A fitted model's guesses for real and hypothetical materials

Q: What does ML-HSE06 + spin-orbit coupling give for the junction between In₀.₂₅Ga₀.₇₅As and Al₀.₅Ga₀.₅As₀.₅₆₂₅Sb₀.₄₃₇₅, coherently strained to (001)-oriented InP (remark: this method failed a lab check)?
A: The hole barrier from the first layer into the second is -0.04 eV.

Task: estimate the ML-DFT-r2SCAN result for Gd₇YCl₁₂O₂ [P6₃mc, hexagonal] (remark: without LO-TO splitting).
Answer: highest zone-center phonon frequency 454 cm⁻¹